A (001) slab of lithium calcium orthophosphate [No. 4] was studied in ML-r²SCAN, where its surface energy σ equals 0.66 J/m2.
A (11-20) slab of MgSrTeSe [No. 160] was studied in ML-r²SCAN, where its surface energy σ equals 0.46 J/m2.